Learned estimates of DFT results.

When Ga₄Ir₂Mg₉Sr₆ (Immm, No. 71) is calculated with ML-r²SCAN, the ω_p is 2.7 eV.

When C₄Co₅Y₂ (Fmmm, No. 69) is calculated with ML-r²SCAN, the ω_p is 2.8 eV.

We ran ML-r²SCAN on CaGe₃Hf₂ (P4/mmm, No. 123) and found that its ω_p is 4.5 eV.

When ordered Hf₂.₅Zr₂.₅Ga₃ (Amm2, No. 38) is calculated with ML-r²SCAN, the ω_p is 2.5 eV.

When Al₇Ir₂Sr₃ (R3̄m, No. 166) is calculated with ML-r²SCAN, the ω_p is 3.7 eV.

We ran ML-r²SCAN on Fe₇Ni₁₃Rh₃₅Zn₁₇ (P3̄m1, No. 164) and found that its ω_p is 4.2 eV.

When MgNi₁₄V (P4/mmm, No. 123) is calculated with ML-r²SCAN, the ω_p is 3.3 eV.

We ran ML-r²SCAN on Al₂Ba₂Si₂Sr (Immm, No. 71) and found that its ω_p is 2.1 eV.

When Co₉LiRh₃Ti₃ (P3, No. 143) is calculated with ML-r²SCAN, the ω_p is 2.7 eV.

We ran ML-r²SCAN on CaCoRhSn₂ (I4̄m2, No. 119) and found that its ω_p is 2.8 eV.

When Al₁₆Ca₂Ni₉ (Immm, No. 71) is calculated with ML-r²SCAN, the ω_p is 3.7 eV.

When Ge₂LaMo₂Ru₃ (P4/mmm, No. 123) is calculated with ML-r²SCAN, the ω_p is 3.5 eV.

When AlFeMnSc (F4̄3m, No. 216) is calculated with ML-r²SCAN, the ω_p is 2.4 eV.

When Pt₂SnV (I4/mmm, No. 139) is calculated with ML-r²SCAN, the ω_p is 2.6 eV.

We ran ML-r²SCAN on Ga₂Pb₈Sn (Cm, No. 8) and found that its ω_p is 4.6 eV.

We ran ML-r²SCAN on La₃S₆Sb₅Si₃Zr₁₀ (P4/mbm, No. 127) and found that its ω_p is 2.6 eV.

We ran ML-r²SCAN on Hf₅Si₄ (P6₃/mmc, No. 194) and found that its ω_p is 2.8 eV.

We ran ML-r²SCAN on BiLa₂Rh₂ (P4/mbm, No. 127) and found that its ω_p is 3.5 eV.

We ran ML-r²SCAN on Mg₈PdZn₂ (C2/m, No. 12) and found that its ω_p is 6.1 eV.

We ran ML-r²SCAN on AuCuPd (I4mm, No. 107) and found that its ω_p is 6.9 eV.

When AuCaSiSm₂ (I4̄m2, No. 119) is calculated with ML-r²SCAN, the ω_p is 2.5 eV.

When Ag₃MgSr₄ (Pmm2, No. 25) is calculated with ML-r²SCAN, the ω_p is 3.7 eV.

When Mo₂NbV (P4/mmm, No. 123) is calculated with ML-r²SCAN, the ω_p is 7.9 eV.

We ran ML-r²SCAN on Sc3Zn4Ga2Fe2Ge4 (P3m1) and found that its ω_p is 2.0 eV.